Estimates, from a fitted model

For each compound: ML-estimated static permittivity; ML-estimated energy gap [eV]; ML-estimated thermal conductivity [W/(m K)]
yttrium zirconium tantalum oxide (YZrTaO₆), 24 4.51 3.03
vanadium yttrium bismuth oxide (VY₀.₃Bi₀.₇O₄), 31 2.60 1.61
lead titanium hafnium oxide (PbTi₀.₉Hf₀.₁O₃), 120 3.72 1.99
Y6MnFe6S6O11, 17 1.59 3.05
silver tantalum niobium oxide (AgTa₀.₇₁Nb₀.₂₉O₃), 350 2.92 1.86
Mg₃As₂S₈, 9 2.51 2.27
TlMn₂Ca₂BS₈, 14 1.94 1.07
magnesium yttrium gallium oxide (MgYGaO₄), 11 5.21 7.9